ML estimates for known or invented materials

When the (100) surface of Hg2ZrO3 [C2/m] (from the bulk band edges) is calculated with ML-r2SCAN+rVV10, the E_vac − E_VBM is 5.95 eV. We ran ML-r2SCAN+rVV10 on glassy Ge0.53Sb0.17S0.3 (remark: a learned potential made the glass) and found that its mass density (ρ) is 4.59 g/cm3. We ran ML-DFT (r2SCAN) on Zr2TiCuSnP3 [No. 107] and found that its ħω_p is 3.48 eV. When ZrGaGe5O6 [No. 71] is calculated with ML-r2SCAN+rVV10, the bulk modulus B is 80 GPa. We ran ML-DFT (r2SCAN) on ZrNiIn(100) surface [No. 51] and found that its surface energy σ is 1.64 J/m2. When CaInCrF6 [P312] is calculated with ML-DFT (r2SCAN), the effective hole mass is 2.04 m₀. We ran ML-DFT (r2SCAN) on In and Mg on each other's sites in CdMgIn [No. 189] (charge: 0) and found that its defect formation energy E_form of a closely spaced antisite pair is 0.26 eV. When B3 AlSb(110) surface (from the bulk band edges) is calculated with ML-hybrid DFT (HSE06), the E_vac − E_VBM is 5.19 eV.